Throughout this document, values are a machine-learned model's estimates of what the named functional would produce, not calculations or measurements. Some random noise has been added.

With the ML-predicted HSE06 hybrid DFT functional, the association energy (neutral pair from neutral constituents, energy released on pairing) for a pair made of Sn incorporated on the Si sublattice and an Ag interstitial defect in zinc-blende SiGe (chemically ordered alloy) works out to 0.1 eV.
Based on ML-predicted HSE06 hybrid DFT, the E$_{b}$ (positive means attraction) for neutral defects for the $\mathrm{W_{i}}$–$\mathrm{B_{i}}$ pair in Ge (germanium) is estimated at 1.97 eV.
The binding energy Eb for neutral pair from neutral constituents (positive means attraction) that ML-predicted HSE06 hybrid DFT assigns to the Sc_i–Na_i complex in zinc blende Si0.5Ge0.5 (alloy with ordered site occupancy) is 0.9 eV.
Modelling a substitutional Co impurity at the Si site adjacent to a Cu interstitial defect in zincblende GeSi (an ordered alloy) with ML-predicted HSE06 hybrid DFT, one finds that the binding energy (positive if they attract) (between neutral defects) is 1.65 eV.
As for interstitial scandium added to a complex of one vacancy and four Mg on adjoining lattice sites in Si-I (remark: all defects neutral), the stepwise interstitial binding energy with ML-predicted HSE06 hybrid DFT comes out at 2.6 eV.
For the pairing energy (neutral defects, energy released on pairing) for the Ca(Si)–Cd(Ge) complex in zinc-blende GeSi (ordered alloy), the ML-predicted HSE06 hybrid DFT value is about 1.67 eV.
The ML-predicted HSE06 hybrid DFT number for the trap binding energy (last interstitial only, all species neutral, positive if trapped) of an interstitial palladium atom trapped by the B4V cluster in diamond-cubic germanium (#227) is 2.7 eV.
